Surrogate-model predictions

compound & space group & case & functional & result \\
\hline
α-Al2O3 & R-3c & Te on the O sublattice immediately neighbouring interstitial F & ML-estimated HSE06 & binding energy (positive if they attract) (Te_O(+1) + F_i(-1) → Te_O–F_i(0)) 1.37 eV \\
baddeleyite (ZrO2) & - & complex of calcium at a zirconium site and zinc at a zirconium site & estimated HSE06 & stabilization energy of the pair in Ca_Zr(0) + Zn_Zr(-2) → Ca_Zr–Zn_Zr(-2) 1.14 eV \\